Estimates for ideal, clean interfaces

[ML-r2SCAN+rVV10] Mo2C(010)/Ho(0001) interface: work per unit area to separate the interface into two free surfaces = 4.01 J m-2
[ML-r2SCAN+rVV10] TaRu(110)/As(0001) interface: work per unit area to separate the interface into two free surfaces = 2.29 J m-2
[ML-r2SCAN+rVV10] Sn(100)/TaB(001) interface: work per unit area to separate the interface into two free surfaces = 2.67 J m-2
[ML-r2SCAN+rVV10] TaS2(0001)/Ir4Si5(001) interface: work per unit area to separate the interface into two free surfaces = 1.36 J m-2
[ML-r2SCAN+rVV10] ZrSi2(010)/ThOTe(001) interface (remark: this method failed a lab check: work of separation): work per unit area to separate the interface into two free surfaces = 1.18 J m-2
[ML-r2SCAN+rVV10] Nb5B6(010)/β-Co(110) interface: work per unit area to separate the interface into two free surfaces = 4.21 J m-2
[ML-r2SCAN+rVV10] Au(111) on Ta2O5(111) (B-type pentoxide structure) (remark: this method failed a lab check: a work of adhesion's change between two substrates): reversible work per unit area to separate the interface into two free surfaces = 0.5 J m-2
[ML-r2SCAN+rVV10] CuTe(001)/RbAlF4(100) interface (remark: this method failed a lab check: work of separation): work per unit area to separate the interface into two free surfaces = 0.21 J m-2